Estimated by a model fitted to DFT

Task: estimate the ML-estimated r²SCAN+rVV10 result for the B3 AlSb (111)B/rhombohedral MnTiO3 (0001) interface.
Answer: work of separation 1.41 J/m2

Task: estimate the ML-estimated r²SCAN+rVV10 result for I41/amd Mo2N(001) on I4/mcm TlInTe2(110) (remark: this method failed a lab check: work of separation).
Answer: work of separation 1.72 J/m2

Task: estimate the ML-estimated r²SCAN+rVV10 result for the orthorhombic AuSn4 (001)/zircon-type ZrSiO4 (100) interface (remark: this method failed a lab check: work of separation).
Answer: work of separation 0.57 J/m2

Task: estimate the ML-estimated r²SCAN+rVV10 result for Pm-3m YPd3(110) on Fm-3m Rb2SnCl6(110) (remark: this method failed a lab check: work of separation).
Answer: work of separation 1.54 J/m2